Estimates for ideal, clean interfaces

Crystal  Theory  Remark  Work of separation [J/m²]
BaZrO3(100) deposited on cubic CdSe(100)  ML-estimated r2SCAN+rVV10  -  1.01
YSe(100) deposited on YPt3(100)  ML-estimated r2SCAN+rVV10  -  3.37
MoP(10-10) deposited on Fe2B(001)  ML-estimated r2SCAN+rVV10  -  4.74
Co2B(101) deposited on Ca3SiO(001)  ML-estimated r2SCAN+rVV10  this method failed a lab check: work of separation  1.85
Co2MnSi(110) deposited on Sn(101)  ML-estimated r2SCAN+rVV10  -  2.38
RuSb2(110) deposited on NiF2(100)  ML-estimated r2SCAN+rVV10  -  0.61
BaPd(010) deposited on Li2Te(110)  ML-estimated r2SCAN+rVV10  this method failed a lab check: work of separation  0.49
Ru(0001) deposited on GaAs(111)A  ML-estimated r2SCAN+rVV10  this method failed a lab check: work of separation  2.58
Sn(100) on TiC(110) (rock salt structure)  ML-estimated r2SCAN+rVV10  this method has passed no lab check, and failed one on pairs that react  2.51
Pbam Ru5Si3(110) on Pn-3m Ag2O(110)  ML-estimated r2SCAN+rVV10  this method failed a lab check: work of separation  2.84
NiMnSb(111) deposited on Dy(0001)  ML-estimated r2SCAN+rVV10  -  2.69
TiSb2(110) deposited on Pd(110)  ML-estimated r2SCAN+rVV10  -  3.55